Cl migration by the vacancy mechanism in NbOCl3 (P42/mnm) (charge: 2, path: the easiest) was studied in ML-r2SCAN on a learned potential's paths, where its activation energy for migration equals 0.6 eV. Ba diffusion via vacancies in tetragonal BaO (P4/nmm) (ion charge: 2, path: the easiest) was studied in ML-r2SCAN+rVV10 on a learned potential's paths, where its activation energy for migration equals 1.1 eV. Zn diffusion via vacancies in orthorhombic Sr2ZnSb2 (Ibam) (ion charge: 2, path: the easiest) was studied in ML-r2SCAN+rVV10 on a learned potential's paths, where its activation energy for migration equals 1.2 eV. La diffusion via vacancies in orthorhombic LaAlN2 (Pmc2_1) (ion charge: 3, path: the easiest) was studied in ML-HSE06 on a learned potential's paths, where its activation energy for migration equals 1.6 eV. Se diffusion via vacancies in cubic MgSe (F-43m) (ion charge: -2, path: the easiest) was studied in ML-HSE06 on a learned potential's paths, where its activation energy for migration equals 1.3 eV. Ba diffusion via vacancies in tetragonal Ba2Ni7GaP3 (I-4m2) (path: the easiest) was studied in ML-r2SCAN on a learned potential's paths, where its activation energy for migration equals 0.7 eV. Within ML-r2SCAN on a learned potential's paths, S diffusion via vacancies in cubic RhPS (P2_13) (ion charge: -2, path: the easiest) is found to have an activation energy for migration of 3.1 eV. Within ML-HSE06 on a learned potential's paths, Ba diffusion via vacancies in monoclinic BaNi2O(PdO4)2 (C2) (ion charge: 2, path: the easiest) is found to have an activation energy for migration of 2.1 eV. Within ML-r2SCAN on a learned potential's paths, Ba migration by the vacancy mechanism in BaYCuO3 (P21/c) (charge: 1, path: the easiest) is found to have an activation energy for migration of 1.5 eV. Cl diffusion via vacancies in monoclinic La3Sb2O8Cl (C2/c) (ion charge: -1, path: the easiest) was studied in ML-HSE06 on a learned potential's paths, where its activation energy for migration equals 1.0 eV. Ca diffusion via vacancies in monoclinic Ba2Ca2Br3Cl3O (C2/c) (ion charge: 2, path: the easiest) was studied in ML-r2SCAN+rVV10 on a learned potential's paths, where its activation energy for migration equals 1.2 eV. Se diffusion via vacancies in trigonal AlGe3Se4 (P-3m1) (path: the easiest) was studied in ML-r2SCAN+rVV10 on a learned potential's paths, where its activation energy for migration equals 1.1 eV. Within ML-HSE06 on a learned potential's paths, Y diffusion via vacancies in orthorhombic Y3NbO7 (C222_1) (ion charge: 3, path: the easiest) is found to have an activation energy for migration of 2.2 eV. Sc diffusion via vacancies in tetragonal ScPd6Sb (P4/mmm) (path: the easiest) was studied in ML-r2SCAN on a learned potential's paths, where its activation energy for migration equals 2.4 eV. Within ML-r2SCAN on a learned potential's paths, C diffusion via vacancies in tetragonal C3GeO8 (I-42m) (ion charge: 4, path: the easiest) is found to have an activation energy for migration of 1.8 eV. Zn diffusion via vacancies in orthorhombic Zn2(CO3)Br2 (Pccn) (ion charge: 2, path: the easiest) was studied in ML-HSE06 on a learned potential's paths, where its activation energy for migration equals 0.6 eV.